Surrogate-model predictions

Within estimated r2SCAN+rVV10, the Ti5Se4(110) (I4/m)/Co2MnSi(111) (Fm-3m) interface is found to have a work of separation of 2.33 J/m2. Cmmm Nb5B6(010) on P21/c HfO2(11-1) was studied in estimated r2SCAN+rVV10 (remark: this method failed a lab check: work of separation), where its work of separation equals 2.35 J/m2.